Formula & Symmetry & Functional & Estimated E$_{g}$ [eV] \\
\hline
CdLi$_{3}$Te$_{3}$ & P$\bar{1}$ & ML-HSE06 hybrid DFT & 1.71 \\